Surrogate-model predictions for real and hypothetical materials.

According to ML-r2SCAN, orthorhombic Ge3 Ni1 Y1 (Cmmm) has an intrinsic resistivity at 300 K of 29.0 μΩ·cm.
According to ML-r2SCAN, cubic Al2 Cu1 Se4 (Fd-3m) has an intrinsic resistivity at 300 K of 55 μΩ·cm.
At the ML-r2SCAN level, rhombohedral C4 Hf6 Zn1 (R-3m) shows an intrinsic resistivity at 300 K of 38.6 μΩ·cm.
At the ML-r2SCAN level, rhombohedral Mg2 P1 Ru3 (R-3m) shows an intrinsic resistivity at 300 K of 37.4 μΩ·cm.